formula; symmetry; case; method; remark; result
CaSc3BrO6; P1; Br-on-O antisite; ML-r2SCAN with HSE06 band edges; further charges may be stable; acceptor ionization energy (0/−) 2.67 eV
non-crystalline Si0.6Al0.29Sc0.11O1.8; -; -; ML-r2SCAN meta-GGA; a learned potential made the glass; predicted Eg (with band tails) 4.37 eV
YAlTe3; C2/m; -; ML-r2SCAN+rVV10; -; bulk elastic modulus 29.3 GPa
CsCdP3O9; Pnma; Li at the Cd position, at the chemical potential limit most favorable to the defect; ML-r2SCAN with HSE06 band edges; further charges may be stable; formation energy with the Fermi level at midgap -0.05 eV
cubic praseodymium dihydride (111) grown on body-centered cubic potassium(111); -; -; ML-r2SCAN+rVV10; this method failed a lab check; work of separation 0.39 J m-2
Ac2TcO5; I4/m; -; ML-r2SCAN meta-GGA; -; average electron effective mass 6.2 mₑ
MgCd3Te4; Amm2; In on Te's site; an ML model of the study of a defect (r2SCAN+rVV10, against HSE06's band edges, with one trapped carrier's self-interaction removed); further charges may be stable; defect formation enthalpy at mid-gap EF under the growth conditions most favourable to the defect 2.23 eV
GdDyZn2Pd2; C2/m; -; ML-r2SCAN meta-GGA; -; formation energy per atom -0.73 eV atom⁻¹
SrAu4Ga8Si; P4mm; (001) surface; ML-r2SCAN meta-GGA; -; surface energy σ 0.86 J m-2
Mg12Fe4Co4Se5S15; I4mm; -; ML-r2SCAN meta-GGA; -; formation energy per atom -1.14 eV atom⁻¹
Sr2Al2Bi5; P4/mmm; -; ML-r2SCAN+rVV10; -; formation energy per atom -0.37 eV atom⁻¹
InWN3; R3c; -; ML-HSE06 hybrid DFT; -; static dielectric constant ε0 57.7
Ca2Sb2PI; C2/c; -; ML-r2SCAN+rVV10; -; bulk elastic modulus 34.4 GPa
LaSi5; P6/mmm; (11-20) surface; an ML model of the study of adsorption in HSE06+D4 (starting from r2SCAN's structures); -; adsorption energy E_ads of CO calculated using HSE06 with the D4 dispersion correction -0.88 eV
K4La3PaS8; R-3m; -; ML-r2SCAN+rVV10; -; formation energy per atom -2.10 eV atom⁻¹
TmCsO2; R-3m; -; ML-HSE06 hybrid DFT; 4f levels left out; predicted band gap Eg 4.23 eV
Rh3Ge2; Cmcm; (130) surface; ML-r2SCAN meta-GGA; -; r²SCAN adsorption energy of H -0.63 eV
non-crystalline Ge0.57Ta0.43O2.215; -; -; ML-r2SCAN+rVV10; a learned potential made the glass; density ρ 5.50 g/cc
1L platinum ditelluride/rhodium(111); -; -; ML-r2SCAN+rVV10; -; unrelaxed W_sep 2.02 J m-2
P2/c InNbO4(110) on Fd-3m Si(110); -; -; ML-r2SCAN+rVV10; this method failed a lab check; work of separation 1.99 J m-2
non-crystalline Zr0.71Ta0.17B0.12O2.025; -; -; ML-r2SCAN meta-GGA; a learned potential made the glass; total dielectric constant (electronic + ionic) 20.9
bilayer VTa2Te2; -; -; ML-r2SCAN+rVV10; this method failed a lab check; work of separation 0.405 J m-2
Ni2VO3; P-3m1; -; ML-HSE06 hybrid DFT; -; formation energy per atom -1.71 eV atom⁻¹
KLuS2; R-3m; K migration by the vacancy mechanism, charge: 2, path: the easiest; ML-HSE06 on a learned potential's paths; -; E_mig 0.74 eV